# Properties predicted by machine learning for real and hypothetical materials

[ML-DFT-r2SCAN] Zr2Zn3Te5O15 [Pbca, orthorhombic]: average linear thermal expansion coefficient at room temperature = 6 10⁻⁶/K
[ML-DFT-r2SCAN] BaCa2Co2N4 [P4/m]: elastic shear modulus = 45 GPa
[ML-DFT-r2SCAN] NbRu3 [Cmcm, orthorhombic]: elastic shear modulus = 123 GPa
[ML-r²SCAN+rVV10] BiGaO3(0001) surface [R3c, rhombohedral]: surface energy γ = 1.2 J/m²
[ML-r²SCAN+D3] glassy Al13Ge4S83 (at.%) (remark: a learned potential made the glass): formation energy per atom (ΔEf) = -0.3 eV/atom
[ML-DFT-r2SCAN] Mg3Ta4O10(O2) [Cc, monoclinic]: elastic shear modulus = 84 GPa
[ML-r²SCAN with HSE06's shift] amorphous Ca53Al47 oxide (remark: a learned potential made the glass; this method failed a lab check): predicted Tauc gap = 5.2 eV
[ML-DFT-PBEsol] Sr2Ir [Cmcm, orthorhombic]: ΔHf = -0.1 eV/atom
[ML-DFT-HSE06] Pb2GaISe2O2 [C2, monoclinic], Va_Pb (remark: further charges may be stable): (0/−) thermodynamic transition level above the valence band edge = 0.3 eV
[ML-r²SCAN+rVV10] I-42d SiO2(100) with a Fddd SrN6(113) overlayer (remark: this method failed a lab check): work of separation W_sep = 1.7 J/m²
[an ML model of a dielectric-dependent hybrid + spin-orbit coupling] β-(InxGa1−x)2O3 (x = 0.25)/β-(AlxGa1−x)2O3 (x = 0.375) heterostructure, pseudomorphic on β-Ga2O3(001) (remark: this method failed a lab check): valence band offset of β-In0.5Ga1.5O3 with respect to β-Al0.75Ga1.25O3 = 0.2 eV
[ML-DFT-r2SCAN] Sr6Ca3Cu18Ge14 [P2/m, monoclinic]: predicted energy band gap = 0.0 eV
[ML-DFT-r2SCAN] BaPdAuIn2 [P4/nmm], (100) surface: work function = 3.5 eV
[ML-r²SCAN+rVV10] LaGdH2I4(11-20) surface [P-6m2, hexagonal], from the bulk band edges: ionisation energy = 6.1 eV
[ML-DFT-r2SCAN] Mn2Zn7Mo4Pd7 [R3m, rhombohedral]: predicted energy band gap = 0.0 eV
[ML-DFT-r2SCAN] Cr (chromium metal) [Im-3m, cubic], dilute Sb solute: solution energy relative to the elemental solute = 1.2 eV